These notes report only estimates from a machine-learned model of what the named methods would give, not calculations or measurements. Some random noise has been added.

In ML-r2SCAN+rVV10, the relaxed interfacial work of separation associated with the Re(0001)/rock salt-type MgO(110) interface with C impurities at 1.4e15 cm⁻² (remark: this method failed a lab check: a work of adhesion's change between two substrates) is 2.0 J/m².
The ML-HSE06 prediction for the binding energy of the nearest-neighbour configuration of an extra B atom between lattice sites and the Fe interstitial in SiGe, ordered as zinc blende (the real alloy is random) (remark: all defects neutral) is 2.41 eV.
When interstitial Pt at the interface that Si(110) forms with ErBi (remark: an idealized interface) is treated with ML-r2SCAN, the interface segregation energy (referenced to the dopant inside the semiconductor, negative if the best interface site attracts it) is about -2.55 eV.
As for Mg substituting for Si where amorphous Tb2O3 meets Si(001) (remark: an idealized interface; a learned potential made the glass), the best-site segregation energy with ML-r2SCAN comes out at -2.19 eV.
Here the segregation energy (dopant energy at the best interface site minus that inside the semiconductor) for C on a host lattice site located at the Ge(110)/Y3Si5 (AlB2 type with ordered vacancies) boundary (remark: an idealized interface) is given by ML-r2SCAN as -0.8 eV.
If you need the neutral-pair binding energy for the Nb-on-Ge substitution directly beside an extra Na atom between lattice sites in SiGe, ordered as zinc blende (the real alloy is random), ML-HSE06 gives 0.84 eV.
[ML-HSE06] The defect binding energy (pair and separate parts all uncharged, positive means bound) for a single N atom replacing Ge paired with As at a site normally held by Si at nearest-neighbour distance in SiGe (F-43m) is 2.15 eV.
For Al on a host lattice site and substitutional Bi on the Si site side by side in Si (Fd-3m) (remark: all defects neutral), the defect-pair binding energy at the ML-HSE06 level of theory is 1.6 eV.
Note that the ML-r2SCAN dopant segregation energy (best interface site relative to the semiconductor interior, negative if the interface is preferred) for an interstitial N atom at the interface that Si(001) forms with Pt2Sn3 (remark: an idealized interface) is -2.0 eV.
The ML-r2SCAN value of the separation energy per unit area (after relaxation, impurity kept on the side that minimizes the energy) for Cu3Au(111) on MgO(001) (rock salt structure) with a sheet density of 1.4e15 H atoms per cm² where the two meet (remark: not checked against measurements) is 0.2 J/m2.
As for the nearest-neighbour configuration of substitutional Zn on the Si site and Mo at a site normally held by Si in Si (Fd-3m), the binding energy (drop in energy from two distant neutral defects to one neutral pair) with ML-HSE06 comes out at 0.58 eV.
Using ML-r2SCAN, we find that the dopant segregation energy (best interface site relative to the semiconductor interior, negative if the interface is preferred) for the W interstitial at the Hf5Ge3/Si(001) interface (remark: an idealized interface) is -2.6 eV.
According to ML-r2SCAN+rVV10, the relaxed separation energy per unit area for Ti(0001) on Sr-ended SrHfO3(010) (orthorhombic perovskite structure) with S at a coverage of 1/4 ML where the two meet (remark: this method failed a lab check: a work of adhesion's change between two substrates) equals about 1.5 J/m2.
The binding energy for the O monovacancy adjacent to substitutional vanadium on the Al site in Al2O3 (C2/m) (remark: all defects neutral), according to ML-HSE06, is 1.0 eV.
This section concerns an extra Fe atom between lattice sites at the V4As3/Si(111) interface (remark: an idealized interface), whose solute segregation energy (energy with the dopant at its preferred interface site less that with it in the semiconductor) in ML-r2SCAN is -2.3 eV.
Here the segregation energy (energy change on moving the dopant from inside the semiconductor to its most stable interface site) for an extra W atom between lattice sites in the interfacial region of Hf5Si3/Ge(001) (remark: an idealized interface) is given by ML-r2SCAN as -2.9 eV.
For TiN(001) on B-ended MgB2(0001) (aluminium diboride structure) with Ti at 4.1 atoms per nm² trapped beneath the film (remark: this method has passed no lab check, and failed one on pairs that react), the relaxed work of separation (cost per unit area of detaching the film, with the impurity on the more favourable face) at the ML-r2SCAN+rVV10 level of theory is about 2.0 J/m².
